Estimates for ideal, clean interfaces

Calculations on a Ta3S2(010)/ruthenium(0001) junction with ML-r2SCAN+rVV10 yield a work of separation of 1.71 J/m².

With ML-r2SCAN+rVV10, we obtain for a scandium monogermanide (010)/V2GaC(10-10) junction a work of separation of 1.53 J/m².

With ML-r2SCAN+rVV10, we obtain for a cesium(100)/lutetium(10-11) junction a work of separation of 0.59 J/m².

With ML-r2SCAN+rVV10, we obtain for a Hf3Al3C5(0001)/V2B3(010) junction a work of separation of 3.65 J/m².

With ML-r2SCAN+rVV10, we obtain for a Mo2GaC(0001)/PtSn(10-10) junction a work of separation of 3.04 J/m².

With ML-r2SCAN+rVV10, we obtain for cadmium(0001)/pentatungsten trisilicide (101) (remark: this method has passed no lab check, and failed one on pairs that react) a work of separation of 2.18 J/m².

With ML-r2SCAN+rVV10, we obtain for Cmcm ZrSi(010) on P213 ZrOS(100) (remark: this method failed a lab check: work of separation) a work of separation of 1.32 J/m².

With ML-r2SCAN+rVV10, we obtain for a fcc cobalt(100)/NdSF(001) junction (remark: this method failed a lab check: work of separation) a work of separation of 1.84 J/m².